Approximate values from a learned model for known or invented materials (not simulated directly):

We ran ML-r²SCAN on a single Nb ↔ Na site swap in sodium niobate (NaNbO3) (I4/m) (charge: 0) and found that its energy to exchange two nearby atoms is 3.23 eV.

We ran ML-r²SCAN on CoAl8Sc24Zr2Y6 (Pccm) and found that its estimated band gap is 0.00 eV.